1. non-crystalline AlCaMgBOx (Al:Ca:Mg:B = 65:12:12:11): ML-r2SCAN with HSE06's shift (remark: a learned potential made the glass; this method failed a lab check) estimated Tauc gap 5.57 eV
2. non-crystalline Bi–Se (24 at.% Bi and 76 at.% Se): ML-r2SCAN with HSE06's shift (remark: a learned potential made the glass; this method failed a lab check) estimated Tauc gap 1.30 eV
3. amorphous La67Ta19Cu14 oxide: ML-r2SCAN with HSE06's shift (remark: a learned potential made the glass; this method failed a lab check) estimated Tauc gap 4.46 eV
4. amorphous Si57Cu43 oxide: ML-r2SCAN with HSE06's shift (remark: a learned potential made the glass; this method failed a lab check) estimated Tauc gap 4.34 eV
5. amorphous Si58B42 oxynitride with 48% N: ML-r2SCAN with HSE06's shift (remark: a learned potential made the glass; this method failed a lab check) estimated Tauc gap 5.05 eV
6. non-crystalline TiTaBiOx (Ti:Ta:Bi = 45:32:23): ML-r2SCAN with HSE06's shift (remark: a learned potential made the glass; this method failed a lab check) estimated Tauc gap 3.96 eV
7. amorphous Al74Nb26 oxide: ML-r2SCAN with HSE06's shift (remark: a learned potential made the glass; this method failed a lab check) estimated Tauc gap 4.42 eV
8. non-crystalline Si–As–Te (32 at.% Si, 45 at.% As and 23 at.% Te): ML-r2SCAN with HSE06's shift (remark: a learned potential made the glass; this method failed a lab check) estimated Tauc gap 1.04 eV